Estimates for ideal, clean interfaces

[ML-estimated r²SCAN+rVV10] cubic GaP(110)/tetragonal NiF2(100) stack: work of interfacial separation = 0.41 J/m2
[ML-estimated r²SCAN+rVV10] trigonal TiSe2(0001)/cubic HoTe(100) stack: work of interfacial separation = 0.98 J/m2
[ML-estimated r²SCAN+rVV10] C2/c Ta6S(001) on Fm-3m Ir(111): work of interfacial separation = 5.66 J/m2
[ML-estimated r²SCAN+rVV10] P63/mmc MnSb(10-10) on I4/mcm Nb5Si3(110): work of interfacial separation = 2.56 J/m2
[ML-estimated r²SCAN+rVV10] hexagonal BaAg5(11-21)/monoclinic Ta2O5(100) stack (remark: this method failed a lab check: work of separation): work of interfacial separation = 0.98 J/m2
[ML-estimated r²SCAN+rVV10] Pm-3m YPt3(111) on P2/c ZnWO4(110) (remark: this method failed a lab check: work of separation): work of interfacial separation = 1.73 J/m2
[ML-estimated r²SCAN+rVV10] tetragonal WSi2(101)/cubic CoSi(111) stack: work of interfacial separation = 3.9 J/m2
[ML-estimated r²SCAN+rVV10] cubic Ni3Ge(100)/cubic TbMg(100) stack: work of interfacial separation = 4.03 J/m2
[ML-estimated r²SCAN+rVV10] Pm-3m TiTc(110) on I4/mmm NbGa3(112): work of interfacial separation = 4.22 J/m2
[ML-estimated r²SCAN+rVV10] cubic NiSi2(110)/cubic Pt(110) stack: work of interfacial separation = 4.51 J/m2
[ML-estimated r²SCAN+rVV10] Pmmn RuB2(100) on R-3m RbLuS2(0001) (remark: this method failed a lab check: work of separation): work of interfacial separation = 0.43 J/m2
[ML-estimated r²SCAN+rVV10] cubic ThO2(110)/monoclinic LaTaO4(100) stack: work of interfacial separation = 2.28 J/m2
[ML-estimated r²SCAN+rVV10] P63/mmc K3P(10-10) on P-3m1 TiS2(0001): work of interfacial separation = 0.79 J/m2
[ML-estimated r²SCAN+rVV10] tetragonal TaTe4(100)/cubic Pt(110) stack: work of interfacial separation = 1.98 J/m2
[ML-estimated r²SCAN+rVV10] Cu(111) on Ta2B(101) (CuAl2 structure) (remark: this method has passed no lab check, and failed one on pairs that react): work of separation (WoS) = 3.91 J/m2
[ML-estimated r²SCAN+rVV10] rhombohedral Sb(0001)/cubic Ag(110) stack: work of interfacial separation = 1.01 J/m2
[ML-estimated r²SCAN+rVV10] cubic BaO(100)/cubic Cu3NbS4(100) stack: work of interfacial separation = 1.04 J/m2
[ML-estimated r²SCAN+rVV10] tetragonal Pt2Si(101)/rhombohedral NaRhO2(0001) stack (remark: this method failed a lab check: work of separation): work of interfacial separation = 1.11 J/m2
[ML-estimated r²SCAN+rVV10] tetragonal Pt2Si(100)/cubic Au(100) stack: work of interfacial separation = 2.7 J/m2
[ML-estimated r²SCAN+rVV10] Pm-3m Sc3InN(110) on Im-3m Li(100): work of interfacial separation = 1.55 J/m2
[ML-estimated r²SCAN+rVV10] monoclinic Ta2Te3(20-1)/tetragonal Sr4P2O(001) stack (remark: this method failed a lab check: work of separation): work of interfacial separation = 0.63 J/m2
[ML-estimated r²SCAN+rVV10] cubic NiAl(110)/monoclinic TaSb2(001) stack: work of interfacial separation = 2.84 J/m2
[ML-estimated r²SCAN+rVV10] hexagonal VB2(10-12)/triclinic Nb2Se9(001) stack (remark: this method failed a lab check: work of separation): work of interfacial separation = 2.09 J/m2
[ML-estimated r²SCAN+rVV10] cubic RuTe2(100)/orthorhombic Ba2PdF6(100) stack: work of interfacial separation = 0.81 J/m2
[ML-estimated r²SCAN+rVV10] orthorhombic RuB2(001)/cubic DyH2(111) stack: work of interfacial separation = 2.72 J/m2
[ML-estimated r²SCAN+rVV10] Fd-3m La2Sn2O7(100) on P4/nmm SnO(001): work of interfacial separation = 0.63 J/m2
[ML-estimated r²SCAN+rVV10] cubic BaNbO3(100)/orthorhombic BaTiO3(100) stack (remark: this method failed a lab check: work of separation): work of interfacial separation = 3.06 J/m2
[ML-estimated r²SCAN+rVV10] cubic Na(110)/hexagonal InGaO3(11-20) stack (remark: this method failed a lab check: work of separation): work of interfacial separation = 2.11 J/m2
[ML-estimated r²SCAN+rVV10] cubic La(111)/monoclinic MoO2(100) stack: work of interfacial separation = 2.78 J/m2
[ML-estimated r²SCAN+rVV10] cubic NbN(100)/tetragonal WSi2(110) stack: work of interfacial separation = 2.79 J/m2
[ML-estimated r²SCAN+rVV10] orthorhombic Pd7Se4(010)/tetragonal Bi2O2Se(112) stack (remark: this method failed a lab check: work of separation): work of interfacial separation = 1.32 J/m2
[ML-estimated r²SCAN+rVV10] tetragonal BaHI(001)/hexagonal WSe2(0001) stack: work of interfacial separation = 0.18 J/m2